Values estimated by a neural network for real and hypothetical materials (not first-principles results):

When the interface of AgNbO3 with Ba0.5Pb0.5TiO3, coherently strained to (001)-oriented NdGaO3 is calculated with an ML model of a dielectric-dependent hybrid + SOC (remark: this method failed a lab check), the ΔEc (second layer relative to the first layer) is 0.45 eV.